crystal, symmetry, case, functional, remark, result
MnAgF4, "C2/c, no. 15", -, ML-r2SCAN+rVV10, -, hole mass 4.5 m_e
Sr2OBr2, P42/mcm, -, ML-r²SCAN, -, hole mass 5.2 m_e
SnPdNb, "P63/mmc, no. 194", -, ML-r²SCAN, -, phonon-limited resistivity at 300 K 55 μΩ cm
Mg8Te7Se, "F-43m, no. 216", tellurium antisite on the magnesium site, ML-r2SCAN+rVV10 with HSE06 band edges, further charges may be stable, transition level above valence band (+1/0) 0.83 eV